Machine-learning estimates, not calculations

1. GeO2 (P3121), Fe migration by the interstitial mechanism, α-quartz, charge 0: estimated r2SCAN rate-limiting migration barrier 0.42 eV
2. GaN (P63mc), +3 state of diffusing Pd interstitials, wurtzite: surrogate HSE06 energy barrier for diffusion (excluding formation) 1.25 eV
3. HfSiO4, W interstitial, q = +3, zircon-type: ML-predicted r2SCAN diffusion barrier 1.11 eV
4. BAs (F-43m), Ni migration by the interstitial mechanism, zinc-blende, charge +1: ML-predicted r2SCAN hopping barrier for long-range diffusion 1.1 eV
5. SiC (P63mc), N migration by the interstitial mechanism, 4H, charge -3: estimated HSE06 migration barrier 2.56 eV
6. CaF2, vacancy-assisted B on Ca sites (with V_Ca) [-1], fluorite-type: ML-estimated r2SCAN rate-limiting migration barrier 1.38 eV
7. monoclinic ZrO2, As substituting O and migrating via a O vacancy [-1]: ML-estimated r2SCAN rate-limiting migration barrier 2.9 eV
8. GaP (F-43m), Au_int [+1], zinc-blende: surrogate r2SCAN long-range migration barrier 0.51 eV
9. Al2O3 (R-3c), migration of interstitial Se, corundum, charge +2: ML-r2SCAN migration barrier 2.4 eV
10. ZnTe (F-43m), interstitial He atoms with charge 0, zinc-blende: ML-predicted r2SCAN kinetic barrier to long-range diffusion 0.64 eV
11. hexagonal La2O3, Mg interstitial [0]: ML-predicted r2SCAN activation energy for migration 0.89 eV
12. InP, Te on the P site paired with a P vacancy with charge 0, zinc-blende: ML-r2SCAN migration barrier 2.53 eV
13. HfO2, -1 state of N_O + V_O complex, polar orthorhombic: estimated HSE06 migration barrier 2.91 eV
14. C (Fd-3m), Ag migration by the interstitial mechanism, diamond-cubic, charge -1: ML-predicted r2SCAN kinetic barrier to long-range diffusion 5.74 eV
15. rock-salt TiC, Pt_C + V_C complex: ML-predicted r2SCAN diffusion barrier 4.35 eV